# Approximate values from a learned model for materials that may not exist (not simulated directly)

ML-r²SCAN+rVV10 with HSE06 band edges predicts that the zinc telluride (111)B/CaMg2As2(0001) heterojunction has a valence offset (film less substrate) of -0.5 eV. an ML model of a learned potential predicts that amorphous silicon-arsenic-tellurium-selenium (22 at.% Si, 13 at.% As, 46 at.% Te and 19 at.% Se) has a density of 4.3 g/cm³. ML-r²SCAN+rVV10 gives C14H20O2 [P-1] a formation energy of -0.2 eV per atom. ML-r²SCAN with hybrid band edges predicts that amorphous Si0.8B0.2O1.9 deposited on 4H-SiC (remark: a learned potential made the glass; this method failed a lab check) has an electron barrier of 3.3 eV. ML-r²SCAN+rVV10 with HSE06 band edges predicts that a Ra-on-Pd antisite defect (Ra_Pd) in RaPd2S4 [P21/m] (defect formation energy minimized over growth conditions) (remark: further charges may be stable) has a formation energy with Fermi level in mid gap of 2.5 eV. ML-r²SCAN+rVV10 gives Ba3GeS5 [Pnma] a bulk modulus of 42 GPa. ML-r2SCAN meta-GGA predicts that TiGe3N5 [P3m1] has a formation energy of -0.5 eV per atom. ML-r2SCAN meta-GGA gives amorphous La64Si28Ta8 oxide (remark: a learned potential made the glass) a static dielectric constant of 19. ML-r²SCAN with HSE06 band edges gives a Sc2Pt/4H-SiC(000-1) Schottky junction (remark: this method failed a lab check) an electron barrier of 1.2 eV. ML-r2SCAN meta-GGA predicts that Lu2I5Cl [C2] has a bulk modulus of 8 GPa. ML-r²SCAN+rVV10 gives Ag2CdSiSe4 [I-42m] (evaluated at temperature T = 300 K) an isotopically pure lattice thermal conductivity of 0.5 W/(m K). ML-r²SCAN+rVV10 with HSE06 band edges gives monolayer HfSe2 on V(110) (remark: this method failed a lab check) an electron barrier of 0.3 eV. ML-r2SCAN meta-GGA gives amorphous Al48La23Ti22P7 oxide (remark: a learned potential made the glass) a static dielectric constant of 15. ML-HSE06+SOC predicts that the zinc oxide/Mg0.375Cd0.0625Zn0.5625O heterojunction, strained to GaN (10−10) (remark: this method failed a lab check) has a hole barrier from the first layer into the second of 0.3 eV. ML-r²SCAN+rVV10 with HSE06 band edges gives the barium selenide (100)/copper zinc germanium sulfide (001) heterojunction a valence offset (film less substrate) of -0.5 eV. ML-r²SCAN+rVV10 gives AgInTeS [Cc] (evaluated at temperature T = 300 K) an isotopically pure lattice thermal conductivity of 0.8 W/(m K). ML-r2SCAN meta-GGA predicts that iron-hafnium-boron metallic glass (78 at.% Fe, 5 at.% Hf and 17 at.% B) (remark: a learned potential made the glass) has a formation energy of 0.0 eV/atom. ML-r2SCAN meta-GGA predicts that the (10-2) surface plane of C7H9N3S [P21/c] has a surface energy of 0.1 J/m². ML-r²SCAN+rVV10 gives As5Te3 [I4/mcm] an estimated band gap of 0.0 eV. ML-r2SCAN meta-GGA predicts that BaMgPtAl [R3m] has an estimated band gap of 0.0 eV. ML-r²SCAN+rVV10 gives a-Y23.8Al12.3Ca7.9O43.6N12.3 (remark: a learned potential made the glass) a Young's modulus of 107 GPa. an ML model of a dielectric-dependent hybrid+SOC predicts that the Ba0.5Pb0.5ZrO3/Ba0.5Sr0.5Zr0.75Sn0.25O3 heterojunction, strained to LaScO3 (001) (remark: this method failed a lab check) has an electron barrier from the first layer into the second of 0.9 eV. ML-r²SCAN+rVV10 with HSE06 band edges predicts that Pm-3m NbIr3(110) on R-3m NaLuS2(10-14) (remark: this method failed a lab check) has an electron barrier of 1.0 eV. ML-r²SCAN+rVV10 gives a neutral missing Si atom (v_Si) in SrAu6Si [R-3m] (at the Si-rich extreme) a formation energy of 0.8 eV.